{"formula": "SnGeS4", "sg": "C2", "xc": "ML-r²SCAN and r²SCAN+rVV10", "ε_s": 9}
{"formula": "Ba7O5(O2)2", "sg": "P-1", "xc": "ML-DFT-r2SCAN", "isotopically pure average lattice thermal conductivity at 300 K (r2SCAN, BTE) [W m-1 K-1]": 1.0}
{"formula": "Li5Lu3CuPd12Be51", "sg": "Pmm2", "xc": "ML-DFT-r2SCAN", "predicted bandgap energy [eV]": 0.0}
{"formula": "1L platinum ditelluride supported on PdBi2", "xc": "ML-r²SCAN+rVV10 with HSE06 band edges", "remark": "this method failed a lab check", "n-type Schottky barrier [eV]": 0.5}
{"formula": "K4SnAs2F14", "sg": "P-1", "xc": "ML-r²SCAN+U", "conduction-band effective mass [m0]": 2.7}
{"formula": "Zr–B–O–N glass (28.9 at.% Zr, 10.7 at.% B, 33.2 at.% O and 27.2 at.% N)", "xc": "ML-r²SCAN+rVV10", "remark": "a learned potential made the glass", "Young's modulus [GPa]": 137}
{"formula": "Mn3Co8Sn5", "sg": "Pm-3m", "xc": "ML-DFT-r2SCAN", "plasma frequency ω_p [eV]": 4.1}
{"formula": "Y3Al3AsP3Pd13", "sg": "P6_3/mmc", "xc": "ML-DFT-r2SCAN", "bulk modulus B [GPa]": 148}
{"formula": "Ca4Al6O12(CrO4)", "sg": "I-43m", "xc": "ML-DFT-r2SCAN", "hole mass [m0]": 10}
{"formula": "lead titanium sulfide PbTiS3", "sg": "Pnma", "case": "substitutional gallium impurity at the lead site (Ga_Pb)", "xc": "ML-DFT-HSE06", "remark": "further charges may be stable", "(-/0) CTL above the VBM [eV]": 0.7}
{"formula": "GaAsP (P content 81.25%)/indium arsenide on Al0.4375Ga0.5625P(001)", "xc": "ML-HSE06 with spin–orbit coupling", "remark": "this method failed a lab check", "valence band offset of GaAs0.1875P0.8125 with respect to InAs [eV]": -0.9}
{"formula": "zinc indium telluride Zn5In2Te8", "sg": "I-4m2", "case": "zinc-on-tellurium antisite defect (Zn_Te)", "xc": "ML-r²SCAN+rVV10 with HSE06 band edges", "remark": "further charges may be stable", "(-/0) CTL above the VBM [eV]": 1.3}